Surrogate-model predictions

{"compound": "monoclinic HfO2", "space_group": "P21/c", "system": "C_i interstitial paired with a Ni_i interstitial", "method": "ML-predicted HSE06", "binding energy of the pair in charge state -4 [eV]": 0.94}
{"compound": "antiferrodistortive SrTiO3", "system": "Y substituting for Sr next to a C_i interstitial", "method": "surrogate HSE06", "binding energy (positive if they attract) (between neutral defects) [eV]": 0.63}
{"compound": "silicon", "system": "complex of Ag at a site normally held by Si and the Se_Si substitutional defect at nearest-neighbour separation", "method": "surrogate HSE06", "binding energy in the neutral charge state [eV]": 2.24}
{"compound": "3C-SiC", "space_group": "F-43m", "system": "Zn on Si's site next to interstitial F", "method": "ML-predicted HSE06", "binding energy associated with Zn_Si(-2) + F_i(-1) → Zn_Si–F_i(-3) [eV]": -0.8}
{"compound": "wurtzite ZnO", "space_group": "P63mc", "system": "Br_O-Sn_Zn pair", "method": "ML-estimated HSE06", "equilibrium binding energy at the conduction band's bottom [eV]": -0.4}
{"compound": "α-quartz SiO2", "system": "Se substituting for O beside K on the Si site", "method": "estimated HSE06", "energy gain upon K_Si(+1) + Se_O(0) → K_Si–Se_O(+1) [eV]": 5.42}
{"compound": "BN", "system": "0 state of interstitial Co, hexagonal", "method": "ML-predicted r2SCAN", "activation energy for migration [eV]": 0.19}
{"compound": "wurtzite GaN", "space_group": "P63mc", "system": "Ga on N's site next to interstitial O", "method": "surrogate HSE06", "binding energy (positive if they attract) (Fermi level at the conduction band's bottom) [eV]": 0.35}
{"compound": "Hf0.5Zr0.5O2 in hafnia's polar orthorhombic form, with Hf and Zr in alternate (001) planes", "system": "complex of a Mg_Zr substitution and a Si_Zr substitution", "method": "ML-HSE06", "remark": "shallow levels aren't counted", "CBM-referenced depth of ε(-2/-4) [eV]": 0.24}
{"compound": "zinc-blende GaAs", "system": "Ti_Ga-O_i complex", "method": "surrogate HSE06", "charge-conserving binding energy for Ti_Ga(0) + O_i(0) → Ti_Ga–O_i(0) [eV]": 0.3}
{"compound": "monoclinic ZrO2", "space_group": "P21/c", "system": "Cu on Zr's site next to In on Zr's site", "method": "ML-HSE06", "remark": "shallow levels aren't counted", "thermodynamic -1/-2 level above the valence band [eV]": 1.4}
{"compound": "sapphire (Al2O3)", "system": "extra N atom between lattice sites with Zn occupying one Al site as its nearest neighbour", "method": "estimated HSE06", "remark": "shallow levels aren't counted", "transition level above valence band (0/-1) [eV]": 3.39}
{"compound": "bixbyite In2O3", "system": "substitutional W on the In sublattice paired with a N interstitial", "method": "surrogate HSE06", "pair binding energy (W_In(+3) + N_i(-1) → W_In–N_i(+2)) [eV]": 2.31}
{"compound": "zinc-blende InP", "system": "1NN complex of one Ga atom in place of a host P atom with N on the P sublattice", "method": "ML-predicted HSE06", "E_B (neutral) [eV]": 0.38}
{"compound": "monoclinic Ga2O3", "system": "Ba on Ga's site next to Y on Ga's site", "method": "surrogate HSE06", "binding energy when E_F lies at the host's own trapped hole's level [eV]": 0.28}
{"compound": "TiO2", "space_group": "I41/amd", "system": "interstitial W with charge +2, anatase", "method": "estimated r2SCAN", "diffusion barrier [eV]": 1.76}
{"compound": "α-SnO", "system": "first-neighbour pair formed by substitutional Sb on the Sn site and the Sc-on-Sn substitution", "method": "estimated HSE06", "stabilization energy of the pair in Sb_Sn(+1) + Sc_Sn(+1) → Sb_Sn–Sc_Sn(+2) [eV]": -0.1}